README: all listed values are machine-learned estimates of what the stated method would give and should not be cited as calculations or measurements. Some random noise has been added.

Applied to Au substituting for Ga as a nearest neighbour of In on the Ga sublattice in GaSb (F-43m), ML-predicted HSE06 gives the neutral-state binding energy as 0.01 eV.
For the first-neighbour pair formed by an extra Ta atom between lattice sites and N at a site normally held by O in In2O3 (Ia-3), ML-predicted HSE06 gives the pair stabilization energy (energy saved by combining two neutral defects into a neutral complex) as 3.13 eV.
Going by ML-predicted HSE06, the binding energy (neutral pair relative to its separate neutral parts, positive if bound) for P at a site normally held by Zr directly beside the Mo_i defect in monoclinic ZrO2 should be about 2.74 eV.
The ML-predicted HSE06 prediction for the binding energy (neutral pair relative to its separate neutral parts, positive if bound) of Ge substituting for Zn in the first coordination shell of Ba occupying one Zn site in zinc-blende ZnSe is about 1.0 eV.
The ML-predicted HSE06 number for the defect-defect binding energy of the Ti_i defect directly beside a single F interstitial in litharge-type SnO (remark: all defects neutral) is 1.2 eV.
The value we adopt for the ML-predicted HSE06 pair stabilization energy (energy saved by combining two neutral defects into a neutral complex) of zircon, ZrSiO4 with a vacancy left by a missing Si atom sitting right next to the Pd_Zr substitutional defect is 2.4 eV.
With exchange and correlation described by ML-predicted HSE06, the pairing energy (isolated neutral defects minus neutral pair, positive if bound) for the Ag_Al substitutional defect directly beside Cl at a site normally held by N in AlN (P63mc) is 5.24 eV.
In ML-predicted HSE06, the binding energy associated with a defect pair in bixbyite Sc2O3 with an interstitial F atom next to substitutional Br on the O site (remark: all defects neutral) is about 3.7 eV.
Method: ML-predicted HSE06; property: binding energy (energy released when two neutral defects form a neutral pair); structure: the 1NN complex of an interstitial Mn atom with an extra Hf atom between lattice sites in BAs (F-43m); value: 1.32 eV.
